Surrogate-model predictions

{"compound": "θ-Al2O3", "space_group": "C2/m", "system": "P on O's site next to interstitial Be", "method": "ML-estimated HSE06", "binding energy (positive if they attract) (P_O(-1) + Be_i(+2) → P_O–Be_i(+1)) [eV]": 2.14}
{"compound": "Ge", "system": "(Br_Ge–Bi_Ge) defect complex", "method": "ML-HSE06", "binding energy (positive if they attract) (Fermi level at mid-gap) [eV]": 0.62}
{"compound": "AlN", "system": "(H_i–Ti_Al) defect complex", "method": "ML-predicted HSE06", "binding energy (positive if they attract) (Ti_Al(-1) + H_i(-1) → Ti_Al–H_i(-2)) [eV]": 0.02}
{"compound": "monoclinic ZrO2", "space_group": "P21/c, No. 14", "system": "(Cl_O–As_Zr) defect complex", "method": "surrogate HSE06", "binding energy (positive if they attract) (Fermi level at mid-gap) [eV]": 0.84}
{"compound": "4H-SiC", "space_group": "P63mc", "system": "interstitial Cr next to interstitial H", "method": "ML-HSE06", "binding energy (positive if they attract) (Cr_i(0) + H_i(-1) → Cr_i–H_i(-1)) [eV]": 0.86}
{"compound": "baddeleyite-type HfO2", "system": "(Si_O–In_Hf) defect complex", "method": "surrogate HSE06", "binding energy (positive if they attract) (In_Hf(-1) + Si_O(+4) → In_Hf–Si_O(+3)) [eV]": 1.78}
{"compound": "HfZrO4", "space_group": "Pc", "system": "Cd on Zr's site next to Ta on Hf's site, an ordered alloy", "method": "ML-HSE06", "binding energy (positive if they attract) (Cd_Zr(-2) + Ta_Hf(-3) → Cd_Zr–Ta_Hf(-5)) [eV]": -0.54}
{"compound": "MgO", "system": "(Ti_Mg–Ag_Mg) defect complex", "method": "ML-estimated HSE06", "binding energy (positive if they attract) (Ag_Mg(0) + Ti_Mg(+2) → Ag_Mg–Ti_Mg(+2)) [eV]": 0.17}